Estimated by a model fitted to DFT

{"formula": "orthorhombic hafnium digermanide (010)/cubic LiGa (111) stack", "xc": "estimated r2SCAN+rVV10", "interface separation energy [J m-2]": 1.46}